Estimates, from a fitted model

# ML-estimated lattice thermal conductivity [W/(m K)]
SrCo1.8Mn0.2As2 3.6
manganese cerium copper arsenide (Mn<sub>0.05</sub>Ce<sub>0.95</sub>Cu<sub>1.11</sub>As<sub>2</sub>) 2.7
BaInPS 2.9
Te0.96S0.04 1.2
Fe<sub>1.8</sub>Ni<sub>0.384</sub>Cu<sub>0.576</sub>Rh<sub>0.24</sub>P 3.7
LiAg<sub>2</sub>P<sub>2</sub>O<sub>3</sub> 1.7
Ba0.92Ca0.08As2Pd2 1.8
strontium praseodymium cadmium sulfide (SrPr<sub>2</sub>CdS<sub>5</sub>) 1.2
lanthanum copper arsenide (LaCuAs) 3.5
calcium osmium ruthenium antimonide (Ca<sub>0.98</sub>Os<sub>3.92</sub>Ru<sub>0.08</sub>Sb<sub>12.08</sub>) 1.8
intermetallic HgAu<sub>2</sub> 1.1
BaSbCu 2.6